Estimated by a model fitted to DFT

| Compound | Space group | Case | Theory | Remark | Result |
|---|---|---|---|---|---|
| zinc-blende GaP | F-43m | Be replacing a Ga atom paired with C replacing a P atom | ML-HSE06 | - | fixed-charge binding energy (q = 0) -0.41 eV |
| polar orthorhombic HfO2 | Pca21 | Cu_Hf-Cu_i pair | surrogate HSE06 | shallow levels aren't counted | +2/+1 thermodynamic level (from VBM) 0.81 eV |
| ZrO2 | P21/c | interstitial Cr diffusion, monoclinic, charge +1 | ML-predicted r2SCAN | - | migration enthalpy 2.64 eV |
| hexagonal La2O3 | - | substitutional Be on the La sublattice paired with Mg at a La site | ML-estimated HSE06 | shallow levels aren't counted | thermodynamic charge transition level (+1/0) from the valence band 0.93 eV |
| 4H-SiC | - | vanadium in an interstitial position next to a substitutional cobalt impurity at the carbon site | ML-predicted HSE06 | shallow levels aren't counted | transition level above valence band (+2/+1) 1.35 eV |
| bixbyite In2O3 | Ia-3 | one Be atom in place of a host In atom in the first coordination shell of Be on the In sublattice | estimated HSE06 | shallow levels aren't counted | thermodynamic -1/-2 level above the valence band 1.81 eV |
| Hf0.5Zr0.5O2 in hafnia's polar orthorhombic form, with Hf and Zr in alternate (001) planes | - | 1NN complex of Mg at a site normally held by Zr with one O atom in an interstitial position | ML-estimated HSE06 | - | energy gain upon Mg_Zr(-2) + O_i(0) → Mg_Zr–O_i(-2) 0.49 eV |
| α-Al2O3 | - | complex of Si replacing an Al atom and interstitial Ni | surrogate HSE06 | - | binding energy (positive if they attract) (between neutral defects) 1.39 eV |
| β-Ga2O3 | - | single Nb atom replacing Ga paired with Hf at a site normally held by Ga at nearest-neighbour distance | estimated HSE06 | - | association energy for Hf_Ga(+1) + Nb_Ga(0) → Hf_Ga–Nb_Ga(+1) 0.14 eV |
| InGaZnO4 | P2/m | La-on-Zn substitution and substitutional P on the In site on neighbouring sites, an ordered alloy | estimated HSE06 | - | E_B (neutral) 0.5 eV |
| rutile GeO2 | - | Te replacing an O atom next to W on the Ge site | ML-estimated HSE06 | - | defect-pair binding energy for Te_O(+2) + W_Ge(+2) → Te_O–W_Ge(+4) -0.95 eV |
| silicon | - | 0 state of Ag substituting Si and migrating via a Si vacancy | surrogate r2SCAN | - | energy barrier for diffusion (excluding formation) 1.34 eV |
| α-quartz SiO2 | - | V_Si-H_i complex | ML-HSE06 | - | fixed-charge binding energy for v_Si(-2) + H_i(-1) → v_Si–H_i(-3) 4.68 eV |
| cubic diamond (C) | - | nearest-neighbor pair of a Li interstitial and interstitial H | ML-estimated HSE06 | - | complex binding energy with E_F at mid-gap 1.81 eV |
| zinc-blende ZnTe | - | nearest-neighbor pair of a silicon atom occupying a tellurium site and arsenic on the tellurium site | ML-estimated HSE06 | - | equilibrium binding energy at mid-gap -0.44 eV |
| wurtzite ZnO | - | first-neighbour pair formed by the As_O substitutional defect and the S-on-O substitution | ML-predicted HSE06 | - | binding energy when E_F lies at the conduction band's bottom 0.05 eV |